Formula; Space group; System; Functional; Remark; Result
a-Y2O3–MgO–SiO2 (23.5 mol% Y2O3, 38.3 mol% MgO, 38.3 mol% SiO2); -; -; ML-DFT-r2SCAN; a learned potential made the glass; formation energy -3.29 eV atom⁻¹
film of Ti(0001) on CaTiO3(100) (orthorhombic perovskite structure); -; -; ML-r2SCAN+rVV10; this method failed a lab check; separation work 2.76 J/m2
AlNTi; P6_3/mmc; -; ML-DFT-r2SCAN; -; ħω_p (r²SCAN) 4.08 eV
CrF6LiNi; P4_2nm; -; ML-r2SCAN+U; -; ΔE_f -2.87 eV atom⁻¹
SiC2N4(111) on top of KDyS2(10-14); -; -; ML-r2SCAN+rVV10 with HSE06 band edges; 4f levels left out; E_v(film) - E_v(substrate) -1.14 eV
Si2SrTb; Cmcm; -; ML-DFT-r2SCAN; -; room-temperature resistivity 44.2 μΩ·cm
LiCuZrO3; R3c; -; ML-DFT-r2SCAN; -; optical dielectric constant calculated with r2SCAN 4.95
amorphous Si35Hf31Al27Zr7 oxide; -; -; ML-DFT-r2SCAN; a learned potential made the glass; static relative permittivity ε_r 9.7
Ir2Nb3Rh3; Pmmm; (110) face; ML-DFT-r2SCAN; -; vacuum work function 4.25 eV
P42/mnm IrO2(100) on I4/mcm Zr2Ni(110), fit 4; -; -; ML-r2SCAN+rVV10; this method failed a lab check; ideal work of separation (W_sep) 6.38 J/m2
BaPt2Si; Pnma; -; ML-DFT-r2SCAN; -; bulk modulus K 90 GPa
Al2S3; Cmmm; neutral S vacancy, S-rich regime; ML-r2SCAN+rVV10; -; E_form 3.15 eV